Estimated by a model fitted to DFT

Formula, Space group, Case, Method, Remark, Result
Si-I, -, defect pair of substitutional silver and substitutional nitrogen, ML-predicted HSE06, shallow levels aren't counted, transition level above valence band (+1/0) 0.19 eV
wurtzite GaN, P63mc, Ca on Ga's site next to N on Ga's site, ML-estimated HSE06, shallow levels aren't counted, transition level above valence band (+2/+1) 0.03 eV
ferroelectric orthorhombic HfO2, -, defect pair of a carbon atom occupying an oxygen lattice site and an interstitial fluorine atom, estimated HSE06, shallow levels aren't counted, transition level above valence band (+4/+3) 1.99 eV
diamond-cubic Ge, Fd-3m, interstitial Cl next to interstitial Mn, estimated HSE06, shallow levels aren't counted, transition level above valence band (+2/+1) 0.31 eV
zinc-blende GaAs, "F-43m, No. 216", defect pair of an arsenic antisite on the gallium site and an indium atom occupying a gallium lattice site, surrogate HSE06, shallow levels aren't counted, transition level above valence band (+1/0) 0.81 eV
rutile SnO2, "P4_2/mnm, No. 136", defect pair of an arsenic atom occupying an oxygen lattice site and a tantalum atom occupying a tin lattice site, ML-predicted HSE06, shallow levels aren't counted, transition level above valence band (+6/+4) 0.82 eV
wurtzite AlN, -, defect pair of a zinc atom occupying an aluminum lattice site and a zinc atom occupying an aluminum lattice site, surrogate HSE06, shallow levels aren't counted, transition level above valence band (+1/0) 0.15 eV
cubic Sc2O3, Ia-3, Ca on Sc's site next to interstitial Sc, ML-predicted HSE06, shallow levels aren't counted, transition level above valence band (0/-1) 5.57 eV